The numbers that follow are not calculations or measurements: all are machine-learned estimates of what the specified method would give. Some random noise has been added.

Modelling tantalum nitride (001) (rock salt type) covered first with 7.8 B atoms per square nanometre and then with sodium(110) (remark: this method has passed no lab check, and failed one on pairs that react) with surrogate r2SCAN+rVV10, one finds that the work of adhesion (energy per area to part the interface into relaxed surfaces, leaving the impurity where the energy is lower) is 1.8 J m-2.
Method: surrogate HSE06 hybrid DFT; property: E_b (> 0 is attractive) for neutral pair from neutral constituents; structure: Se_O-Cu_i in ZrSiO4 (I4_1/amd, #141); value: about -0.21 eV.
For bismuth substituting for aluminum adjacent to interstitial lithium in aluminum arsenide, the association energy (isolated defects minus complex) for neutral defects at the surrogate HSE06 hybrid DFT level of theory is about 0.5 eV.
Here the work of separation (relaxed separated slabs minus the joined interface, per unit area, with the impurity on its preferred side) for an interface holding a sheet density of 1.3e15 P atoms per cm² between tungsten(110) and B-terminated CuAl2-structured dimolybdenum boride (001) (remark: this method has passed no lab check, and failed one on pairs that react) is given by surrogate r2SCAN+rVV10 as 1.9 J m-2.
